However they are worded, all statements below give machine-learned estimates of the named method's results, not calculations or measurements. Some random noise has been added.

Evaluating the bulk-to-interface segregation energy for an interface between ZrIr2 and SiGe(100) containing interstitial W (remark: an idealized interface) with ML-r2SCAN gives -1.7 eV.
In ML-r2SCAN, the segregation energy per dopant atom associated with one Zn atom in an interstitial position at the boundary between SiGe(100) and a film of Au (remark: an idealized interface) is -3.0 eV.
In the ML-HSE06 description of the iron–cobalt complex (Fe_{i}–Co_{i}) in cuprite dicopper oxide, the binding energy for neutral defects (energy cost of separating the pair) is 2.3 eV.
Note that the ML-HSE06 total association energy (energy released when the vacancy and all dopants come together, all species neutral) for a vacant site bordered by two Bi and two P in substitutional positions in germanium is 6.4 eV.
With the ML-HSE06 functional, the binding energy of the complex (neutral defects, energy released on pairing) for the complex formed by a Se dopant on a Si site and a Sc dopant on a Ge site (SeSi–ScGe) in zinc-blende Si₀.₅Ge₀.₅ (F-43m, an ordered alloy) works out to 2.1 eV.
